{"compound": "HoNaSe₂", "space_group": "R3̄m", "system": "T = 300 K", "method": "ML-r2SCAN+rVV10", "lattice component of thermal conductivity (κl) [W/m·K]": 4}
{"compound": "Ag₃VNb₃KO₁₂", "space_group": "Cmc2₁", "method": "ML-r2SCAN", "maximum phonon frequency [cm^-1]": 999}
{"compound": "BeLu₂S₄", "space_group": "Fd3̄m", "method": "ML-r2SCAN shifted to the HSE06 gap", "589 nm absorption coefficient due to k-conserving transitions [per μm]": 0}
{"compound": "LaRh2Zn5", "space_group": "Immm", "method": "ML-r2SCAN", "lightness (L*)": 84}
{"compound": "InAs/In₀.₁₂₅Al₀.₁₂₅Ga₀.₇₅Sb heterojunction on a (001) InP substrate", "method": "ML-HSE06 + spin-orbit coupling", "predicted bandgap of In₀.₁₂₅Al₀.₁₂₅Ga₀.₇₅Sb [eV]": 0.64}
{"compound": "SnBa₂O₂Se₂", "space_group": "I4/mmm", "method": "ML-r2SCAN", "ab-plane hole mass [m0]": 0.8}
{"compound": "TaMoN on an AlN(0001) substrate", "method": "ML-r2SCAN with HSE06 band edges", "remark": "this method failed a lab check", "hole barrier height [eV]": 3.0}
{"compound": "Sc3H10N10O", "space_group": "P-1", "method": "ML-r2SCAN+rVV10", "stiffness matrix element C12 [GPa]": 29}
{"compound": "Sr₂Si₅N₈", "space_group": "Cc", "system": "neutral N vacancy defect, N-rich chemical potentials", "method": "ML-r2SCAN", "unrelaxed defect formation energy [eV]": 5}
{"compound": "Mg₃SnCs₄F₁₂", "space_group": "R3̄m", "method": "ML-r2SCAN", "predicted Eg (direct) [eV]": 5.0}
{"compound": "Zr2CuZn", "space_group": "P4/mmm", "method": "ML-r2SCAN", "stiffness matrix element C66 [GPa]": 45}
{"compound": "Cs₃SbTe₃", "space_group": "P2₁3", "method": "ML-r2SCAN+rVV10", "predicted V(dE_g/dV) [eV]": 0.3}
{"compound": "Mo₄Zn₃Mn₄Zr₂C₇", "space_group": "R3m", "method": "ML-r2SCAN", "cohesive energy [eV per atom]": 5.5}
{"compound": "Al₂Co₂Sr", "space_group": "P4/nmm", "method": "ML-r2SCAN", "imaginary part of the dielectric constant at a wavelength of 633 nm": 19}
{"compound": "Ga₃RhNi₄", "space_group": "Pmm2", "method": "ML-r2SCAN", "ρλ along the worst axis [×10⁻¹⁶ Ω m²]": 18}
{"compound": "Cs5GeO4(OH)", "space_group": "P-31c", "method": "ML-r2SCAN", "centroid of the phonon DOS [cm^-1]": 317}
{"compound": "SnMg₂O₄", "space_group": "Fddd", "system": "T = 300 K", "method": "ML-r2SCAN", "thermal diffusivity due to phonons [mm²/s]": 2.9}
{"compound": "TaHfB₂", "space_group": "Amm2", "method": "ML-r2SCAN+rVV10", "Young's modulus [GPa]": 484}
{"compound": "GaSr₃Ba₂", "space_group": "Cm", "method": "ML-r2SCAN", "interband ε2 at 5 eV": 2.1}
{"compound": "ordered GaSb₀.₅As₀.₅", "space_group": "I4̄2d", "system": "substitutional Sn impurity at the Sb site, under the most favorable growth conditions for the defect", "method": "ML-r2SCAN+rVV10 with HSE06 band edges", "remark": "further charges may be stable", "defect formation energy of the -1 charge state for EF at the valence band edge [eV]": 0.7}
{"compound": "AuPtIrBa", "space_group": "R3m", "method": "ML-r2SCAN", "absorptive part ε2 of the interband dielectric function averaged from 800 to 2500 nm": 19}
{"compound": "SnZn₂Ca₅", "space_group": "I4/mcm", "method": "ML-r2SCAN", "bulk modulus of elasticity [GPa]": 32}
{"compound": "KRhF5", "space_group": "C2/c", "method": "ML-HSE06", "refr. index": 1.52}
{"compound": "MgSiN₂", "space_group": "Pna2₁", "system": "substitutional O impurity at the N site", "method": "ML-r2SCAN with HSE06 band edges", "remark": "further charges may be stable", "Ec − ε(0/+) [eV]": 0.9}
{"compound": "Ti2SnN", "space_group": "R3m", "method": "ML-r2SCAN", "minimum principal-axis bare plasma energy ħω_p,min [eV]": 2.9}
{"compound": "PdAl₅", "space_group": "C2/m", "method": "ML-r2SCAN", "lateral contraction ratio ν": 0.30}
{"compound": "Ir₄MnZr₂Si₃", "space_group": "P4̄m2", "method": "ML-r2SCAN", "electronic DOS at the Fermi energy [per eV per atom]": 0.45}
{"compound": "SnIn₃Se₄", "space_group": "R3̄", "method": "ML-r2SCAN+rVV10", "R_min at the reflectivity dip [%]": 35}
{"compound": "CsNaP2O6", "space_group": "P21/c", "method": "ML-r2SCAN", "predicted V(dE_g/dV) [eV]": -3.6}
{"compound": "TaSbZn6", "space_group": "P4/mmm", "method": "ML-r2SCAN", "imaginary part of the dielectric constant at a wavelength of 633 nm": 25}
{"compound": "Pu₂AuS", "space_group": "R3̄m", "method": "ML-r2SCAN", "daylight transmittance of a 10 nm film [%]": 35}
{"compound": "MoV₄K₂O₁₄", "space_group": "P1", "system": "substitutional Sr impurity at the K site", "method": "ML-HSE06", "remark": "further charges may be stable", "Ec − ε(0/+) [eV]": 0.8}